Estimates for ideal, clean interfaces

ZrRh3(111) on MgPdF6(01-12) by surrogate r²SCAN+rVV10 (remark: this method failed a lab check: work of separation) => ideal work of separation (W_sep) 3.53 J m-2
Fm-3m NiSi2(111) on R-3m RbLuS2(0001) by surrogate r²SCAN+rVV10 (remark: this method failed a lab check: work of separation) => ideal work of separation (W_sep) 0.43 J m-2
AgCd2GaS4(100) on BiPO4(10-10) by surrogate r²SCAN+rVV10 => ideal work of separation (W_sep) 0.86 J m-2
Pm-3m Cu3Au(111) on Fm-3m Ag(111) by surrogate r²SCAN+rVV10 => ideal work of separation (W_sep) 2.44 J m-2
NdSb(100) on V(100) by surrogate r²SCAN+rVV10 => ideal work of separation (W_sep) 2.22 J m-2
Pd2B(010) on 1T'-MoTe2(001) by surrogate r²SCAN+rVV10 => ideal work of separation (W_sep) 1.08 J m-2
Li3Sb(100) on MgS(100) by surrogate r²SCAN+rVV10 => ideal work of separation (W_sep) 0.59 J m-2
LaNi2(110) on V2C(110) by surrogate r²SCAN+rVV10 => ideal work of separation (W_sep) 3.81 J m-2